Surrogate-model predictions

crystal & method & remark & W$_{sep}$ [J/m2] \\
\hline
Zr(0001) bonded to C-ended Ti$_3$AlC(111) (antiperovskite structure) & ML-estimated r2SCAN+rVV10 & this method has passed no lab check, and failed one on pairs that react & 4.59 \\
PtSe$_2$(0001) grown on HfSe$_2$(0001) & ML-estimated r2SCAN+rVV10 & this method failed a lab check: work of separation & 0.34 \\
Na(110) on Zr-ended SrZrO3(010) (orthorhombic perovskite structure) & ML-estimated r2SCAN+rVV10 & this method failed a lab check: a work of adhesion's change between two substrates & 0.73 \\
Cu$_3$Al(100) grown on Na(111) & ML-estimated r2SCAN+rVV10 & - & 1.24 \\